Estimates for ideal, clean interfaces

- BaMg2P2(10-11) [P-3m1]/Li2O(111) [Fm-3m] junction: ML-predicted r2SCAN+rVV10 work of separation 0.54 J/m²
- Ru(0001)/MoB(110) (α-MoB type): ML-predicted r2SCAN+rVV10 (remark: this method has passed no lab check, and failed one on pairs that react) work of separation 4.7 J/m²
- ZrTe3(10-1) [P21/m]/NiS(02-21) [R3m] junction: ML-predicted r2SCAN+rVV10 work of separation 0.65 J/m²
- Zr3AlN(001) [Cmcm]/MgTi2O5(001) [Cmcm] junction: ML-predicted r2SCAN+rVV10 (remark: this method failed a lab check: work of separation) work of separation 2.59 J/m²
- La(111)/ThO2(111) (fluorite type): ML-predicted r2SCAN+rVV10 (remark: this method failed a lab check: a work of adhesion's change between two substrates) work of separation 1.12 J/m²
- AuSn(10-10) [P63/mmc]/Bi3Se4(0001) [R-3m] junction: ML-predicted r2SCAN+rVV10 work of separation 0.47 J/m²
- Rh(100) [Fm-3m]/Cu3Al(001) [Pmmn] junction: ML-predicted r2SCAN+rVV10 work of separation 4.23 J/m²
- YPt3(111) [Pm-3m]/MoSe2(0001) [P63/mmc] junction: ML-predicted r2SCAN+rVV10 (remark: this method failed a lab check: work of separation) work of separation 1.18 J/m²
- LuMg(111) [Pm-3m]/MoSe2(0001) [P63/mmc] junction: ML-predicted r2SCAN+rVV10 (remark: this method failed a lab check: work of separation) work of separation 1.27 J/m²
- CuSe2(010) [Pnnm]/ZnS(100) [F-43m] junction: ML-predicted r2SCAN+rVV10 (remark: this method failed a lab check: work of separation) work of separation 0.49 J/m²
- Nb3Sn(100) [Pm-3n]/SnSb2Te4(0001) [R-3m] junction: ML-predicted r2SCAN+rVV10 (remark: this method failed a lab check: work of separation) work of separation 2.18 J/m²
- CaAg(010) [Cmcm]/NbGa3(112) [I4/mmm] junction: ML-predicted r2SCAN+rVV10 work of separation 1.71 J/m²
- I-42d CuInS2(101) on Fm-3m KF(100): ML-predicted r2SCAN+rVV10 work of separation 0.24 J/m²
- HfRu(100) [Pm-3m]/Ba2PCl(10-14) [R-3m] junction: ML-predicted r2SCAN+rVV10 (remark: this method failed a lab check: work of separation) work of separation 2.09 J/m²
- P-31m SrSb2O6(11-20) on C2/m MnPS3(001): ML-predicted r2SCAN+rVV10 work of separation 0.32 J/m²
- ZnAl2S4(110) [Fd-3m]/TiCoSb(110) [F-43m] junction: ML-predicted r2SCAN+rVV10 work of separation 1.5 J/m²
- Fm-3m Au(110) on Fm-3m TiN(100): ML-predicted r2SCAN+rVV10 work of separation 1.55 J/m²
- LuPd(110) [Pm-3m]/Ti2GaN(10-11) [P63/mmc] junction: ML-predicted r2SCAN+rVV10 work of separation 2.37 J/m²
- Ca3WO6(010) [P21/c]/YScO3(100) [Pnma] junction: ML-predicted r2SCAN+rVV10 work of separation 2.92 J/m²
- Pm-3m TmAu(100) on Pnma SrRuO3(010): ML-predicted r2SCAN+rVV10 work of separation 4.88 J/m²
- CuTe(001) [Pmmn]/Ga3PO7(11-20) [R3m] junction: ML-predicted r2SCAN+rVV10 (remark: this method failed a lab check: work of separation) work of separation 0.26 J/m²
- TaRu(101) [P4/mmm]/FeNi3(100) [Pm-3m] junction: ML-predicted r2SCAN+rVV10 work of separation 5.01 J/m²
- Zr(0001) [P63/mmc]/ThO2(110) [Fm-3m] junction: ML-predicted r2SCAN+rVV10 (remark: this method failed a lab check: work of separation) work of separation 1.55 J/m²
- I4/mmm In(101) on R-3c Fe2O3(0001): ML-predicted r2SCAN+rVV10 (remark: this method failed a lab check: work of separation) work of separation 1.36 J/m²
- Ba(110)/TiSi(110) (FeB type): ML-predicted r2SCAN+rVV10 (remark: this method has passed no lab check, and failed one on pairs that react) work of separation 1.64 J/m²
- I4/mmm VNi3(112) on P4/mmm NbIr(101): ML-predicted r2SCAN+rVV10 work of separation 4.95 J/m²
- P-6m2 WC(11-20) on R-3m B13C2(0001): ML-predicted r2SCAN+rVV10 work of separation 5.42 J/m²
- TiIr3(100) [Pm-3m]/DyH2(111) [Fm-3m] junction: ML-predicted r2SCAN+rVV10 work of separation 3.42 J/m²
- Pb(111)/YSi(111) (CrB type): ML-predicted r2SCAN+rVV10 (remark: this method has passed no lab check, and failed one on pairs that react) work of separation 1.17 J/m²
- Zr9S2(001) [I41/amd]/Li2AgSb(100) [F-43m] junction: ML-predicted r2SCAN+rVV10 (remark: this method failed a lab check: work of separation) work of separation 2.42 J/m²
- ZrPtGe(001) [Pnma]/TiRe(111) [Pm-3m] junction: ML-predicted r2SCAN+rVV10 work of separation 4.68 J/m²
- CoB(110) [Pnma]/VTc(100) [Pm-3m] junction: ML-predicted r2SCAN+rVV10 work of separation 5.52 J/m²